Rough figures, taken from calculations and perturbed at random

{"compound": "silicon", "system": "interstitial C beside As in place of one Si atom", "method": "approximate HSE06", "remark": "at or just beyond a band edge in HSE06", "+2/+1 charge-state transition energy above the VBM [eV]": 0.34}
{"compound": "orthorhombic Si2N2O", "system": "substitutional carbon on the nitrogen sublattice paired with a phosphorus atom occupying a silicon site", "method": "approximate HSE06", "charge-conserving binding energy for C_N(-1) + P_Si(-1) → C_N–P_Si(-2) [eV]": -0.3}
{"compound": "crystalline InGaZnO4, with Ga and Zn ordered in rows", "system": "empty Zn lattice site next to a vacant Zn site", "method": "approximate HSE06", "remark": "v_Zn–v_Zn(0) can rearrange into a lower defect; v_Zn–v_Zn can rearrange into a lower defect; the host may rearrange around v_Zn(+1); a lower state of v_Zn(+1) may be missing", "binding energy (positive if they attract) (v_Zn(-1) + v_Zn(+1) → v_Zn–v_Zn(0)) [eV]": 1.82}
{"compound": "HfO2", "space_group": "Pca21", "system": "C on O's site next to La on Hf's site", "method": "approximate HSE06", "binding energy for C_O(-2) + La_Hf(-1) → C_O–La_Hf(-3) [eV]": -1.27}
{"compound": "beta-Ga2O3", "system": "complex of a single Ge atom replacing Ga and a single Ga vacancy at nearest-neighbour separation", "method": "approximate HSE06", "remark": "the host may rearrange around Ge_Ga–v_Ga(+1); v_Ga(+2) can rearrange into a lower defect; the host may rearrange around v_Ga(+2); v_Ga can rearrange into a lower defect", "binding energy with the Fermi level at the host's own trapped hole's level [eV]": -1.3}
{"compound": "zinc-blende SiGe", "space_group": "F-43m", "system": "C_Si-H_i pair, an ordered alloy", "method": "approximate HSE06", "remark": "C_Si–H_i can rearrange into a lower defect; C_Si(0) can rearrange into a lower defect", "energy gain upon C_Si(0) + H_i(0) → C_Si–H_i(0) [eV]": 1.13}
{"compound": "rock-salt MgO", "system": "B on the Mg site next to a vacant O site", "method": "approximate HSE06", "remark": "B_Mg–v_O can rearrange into a lower defect", "energy released by the reaction B_Mg(-1) + v_O(0) → B_Mg–v_O(-1) [eV]": 1.09}
{"compound": "β-Si3N4", "system": "vacant nitrogen site", "method": "approximate HSE06", "transition level below conduction band (0/-1) [eV]": 3.06}
{"compound": "zinc-blende GaAs", "space_group": "F-43m", "system": "interstitial Li atom directly beside the Zn-on-Ga substitution", "method": "approximate HSE06", "energy released by the reaction Zn_Ga(-1) + Li_i(+1) → Zn_Ga–Li_i(0) [eV]": 0.41}
{"compound": "wurtzite GaN", "system": "O_N-V_N complex", "method": "approximate HSE06", "Fermi-level-dependent binding energy at mid-gap [eV]": -0.71}
{"compound": "rutile GeO2", "space_group": "P42/mnm", "system": "substitutional Si on the Ge site directly beside Al occupying one Ge site", "method": "approximate HSE06", "equilibrium binding energy at the valence band's top [eV]": -0.09}
{"compound": "zinc-blende InP", "space_group": "F-43m", "system": "Se on the P sublattice next to S occupying one P site", "method": "approximate HSE06", "charge-conserving binding energy for S_P(+1) + Se_P(+1) → S_P–Se_P(+2) [eV]": -0.5}
{"compound": "2H-WSe2", "system": "Ta_W-V_Se pair", "method": "approximate HSE06", "binding energy, neutral complex from neutral partners [eV]": 0.15}
{"compound": "bixbyite In2O3", "system": "C on O's site next to Hf on In's site", "method": "approximate HSE06", "remark": "C_O–Hf_In(+2) has rearranged away from the named sites", "energy of the +2/0 transition above the valence band top [eV]": 2.33}
{"compound": "θ-Al2O3", "system": "Si atom occupying an Al site paired with an Al vacancy", "method": "approximate HSE06", "remark": "the host may rearrange around Si_Al–v_Al(+2); the host may rearrange around v_Al(+1)", "binding energy of the pair in charge state +2 [eV]": -1.19}
{"compound": "bixbyite Y2O3", "system": "diffusing Na interstitials [+1]", "method": "approximate HSE06", "energy barrier for diffusion (excluding formation) (in all three dimensions) [eV]": 1.19}
{"compound": "baddeleyite (ZrO2)", "system": "vacancy left by a missing O atom with one Cl atom in place of a host O atom as its nearest neighbour", "method": "approximate HSE06", "transition level above valence band (+1/0) [eV]": 4.72}
{"compound": "wurtzite AlN", "system": "complex of an oxygen atom occupying a nitrogen site and the nitrogen vacancy", "method": "approximate HSE06", "neutral binding energy [eV]": 1.25}
{"compound": "ZrSiO4", "space_group": "I41/amd", "system": "F atom occupying an O site next to F on the O site", "method": "approximate HSE06", "remark": "F_O–F_O(0) has rearranged away from the named sites; the host may rearrange around F_O–F_O(0); the host may rearrange around F_O(-1)", "pair binding energy (F_O(-1) + F_O(+1) → F_O–F_O(0)) [eV]": 1.32}
{"compound": "cubic CaF2", "system": "interstitial fluorine next to a H_i interstitial", "method": "approximate HSE06", "+1/0 ionization level above the VBM [eV]": 0.22}
{"compound": "α-quartz SiO2", "space_group": "P3221", "system": "N at an O site paired with an extra, interstitial Li atom", "method": "approximate HSE06", "remark": "the host may rearrange around N_O–Li_i(-2); some electrons of N_O–Li_i(-2) may be the host's own; the host may rearrange around Li_i(-1)", "binding energy associated with N_O(-1) + Li_i(-1) → N_O–Li_i(-2) [eV]": -0.41}
{"compound": "zinc-blende CdTe", "system": "vacancy of Cd next to interstitial H", "method": "approximate HSE06", "transition level above valence band (+1/-1) [eV]": 0.14}
{"compound": "Cu", "space_group": "Fm-3m", "system": "gold hopping via vacancies, fcc, on Cu's site, paired with a vacancy of Cu", "method": "approximate r2SCAN", "hopping barrier for long-range diffusion (in all three dimensions) [eV]": 0.89}
{"compound": "4H-SiC", "space_group": "P63mc", "system": "vanadium (V, which isn't a vacancy) on Si's site next to interstitial C", "method": "approximate DFT-HSE06", "E_bind (vanadium_{Si}⁰ + Cᵢ⁰ → (vanadium_{Si}-Cᵢ)⁰, positive if bound) [eV]": 2.06}
{"compound": "ZnO", "space_group": "P63mc", "system": "He interstitial [0], wurtzite", "method": "approximate HSE06", "hopping barrier for long-range diffusion (along [0 0 1]) [eV]": 1.28}
{"compound": "2H-WS2", "system": "one Cl atom in place of a host S atom in the first coordination shell of the V_W defect", "method": "approximate HSE06", "remark": "Cl_S–v_W(-3) may not be converged; at or just beyond a band edge in HSE06", "-2/-3 charge-state transition energy above the VBM [eV]": 1.61}
{"compound": "HfZrO4", "space_group": "Pc", "system": "Ga replacing a Hf atom next to a vacant O site, an ordered alloy", "method": "approximate HSE06", "thermodynamic charge transition level (-2/-3) from the valence band [eV]": 5.03}
{"compound": "zinc-blende GaP", "system": "nearest-neighbor pair of zinc on the gallium site and nitrogen in place of one phosphorus atom", "method": "approximate HSE06", "binding energy (Fermi level at the valence band's top) [eV]": 0.44}
{"compound": "ZnTe", "space_group": "F-43m", "system": "Cl on Te's site next to interstitial H", "method": "approximate HSE06", "transition level above valence band (+2/0) [eV]": 0.32}
{"compound": "W", "space_group": "Im-3m", "system": "Mn on the W site paired with a W vacancy, bcc", "method": "approximate r2SCAN", "rate-limiting migration barrier (in all three dimensions) [eV]": 2.32}
{"compound": "rhombohedral LaAlO3", "system": "substitutional Mg on the Al sublattice", "method": "approximate HSE06", "transition level for +2/+1 relative to the VBM [eV]": -0.31}
{"compound": "C", "system": "Pd on interstitial sites carrying total charge 0, diamond-cubic", "method": "approximate r2SCAN", "migration barrier (in all three dimensions) [eV]": 4.11}